Neither calculated nor measured, every value below is a machine-learned model's estimate of what the named method would find. Some random noise has been added.

The table lists the ML-estimated HSE06 binding energy (energy released on pairing) for neutral defects for the complex formed by a magnesium substitutional on silicon and a palladium substitutional on silicon in zinc-blende SiGe (an ordered alloy) as 0.8 eV.
In ML-estimated HSE06, the pairing energy for neutral pair from neutral constituents (positive means attraction) associated with the molybdenum-beryllium pair (Mo_i–Be_Ti) in rutile TiO2 is 5.3 eV.
Based on ML-estimated r²SCAN, the relaxed work of adhesion for the Ni(111)/PtCoO2(01-12) interface after the addition of 7.2 atoms of Cl per square nanometre (remark: not checked against measurements) is estimated at 0.2 J/m2.
If ML-estimated r²SCAN is used for the Os/Ge(111) heterointerface hosting substitutional Sn (remark: an idealized interface), the resulting interfacial segregation energy is -0.3 eV.
The relaxed work of separation obtained with ML-estimated r2SCAN+rVV10 for the Ag(111)/Hf-terminated HfB2(0001) boundary decorated with a sheet density of 6.7e14 Cl atoms per cm² (remark: this method has passed no lab check, and failed one on pairs that react) is 0.63 J/m2.
For reference, the ML-estimated r²SCAN dopant segregation energy for the F interstitial at the interface between PdIn and Ge(001) (remark: an idealized interface) is -0.9 eV.
The short answer is that the ML-estimated HSE06 neutral binding energy (referenced to the two isolated neutral defects, positive if pairing is favoured) for the V_Se defect and an extra Zr atom on the monolayer on neighbouring sites in 1L WSe2 is 3.1 eV.
Turning to a film of Cu3Au(111) on tetragonal zirconia-type ZrO2(101) with 5.9 atoms of P per square nanometre at the interface (remark: this method failed a lab check: a work of adhesion's change between two substrates), the ML-estimated r2SCAN+rVV10 relaxed adhesion energy (work per area to split the interface, minimized over which surface keeps the impurity) amounts to about 0.56 J/m2.
For an overlayer of TiN(001) on N-terminated Ta2N(-12-11) with 12.7 P atoms per square nanometre at the buried interface (remark: this method has passed no lab check, and failed one on pairs that react), the work of separation at the ML-estimated r2SCAN+rVV10 level of theory is 0.9 J/m2.
The entry for a C–P defect pair (C_i–P_B) in c-boron nitride records the ML-estimated HSE06 E_bind (energy cost of separating the pair) for neutral pair from neutral constituents as 2.8 eV.
Checked the ML-estimated HSE06 binding energy (positive if they attract) (between neutral defects) for a defect pair of a W self-interstitial and a Br-on-Se substitution in 2H-WSe2 (P63/mmc, #194) and got about -0.1 eV.
If you need the binding energy (positive if they attract) (between neutral defects) for a Ru–As defect pair (Ru_{i}–As_{Si}) in Si-I, ML-estimated HSE06 gives 0.1 eV.
[ML-estimated r²SCAN] The segregation energy (final minus initial energy as the dopant leaves the semiconductor interior for the best interface site) for Na at an interstitial site at the interface between TaGe2 and Si(001) (remark: an idealized interface) is about -1.6 eV.
[ML-estimated HSE06] The binding energy of the complex (isolated defects minus complex) for neutral defects for Sc incorporated on the La sublattice paired with N in an interstitial position in rhombohedral AlLaO3 is 1.4 eV.
Note that the ML-estimated HSE06 interstitial trapping energy for the S_i defect added to the As4V cluster in Si (remark: all defects neutral) is 1.1 eV.
